Estimates for ideal, clean interfaces

hexagonal BN(0001) with a chalcopyrite MgGeP₂(101) overlayer
functional: ML-estimated r2SCAN+rVV10
separation work: 0.3 J/m2

cubic CsAu(100) with a tetragonal Ta₂Ni(110) overlayer
functional: ML-estimated r2SCAN+rVV10
remark: this method failed a lab check: work of separation
separation work: 1.9 J/m2

hexagonal Ta₂GaC(0001) with a hexagonal TaB₂(101̄1) overlayer
functional: ML-estimated r2SCAN+rVV10
separation work: 4.8 J/m2

B2 ThTe(110) with an orthorhombic Cu₃Sn(100) overlayer
functional: ML-estimated r2SCAN+rVV10
separation work: 1.7 J/m2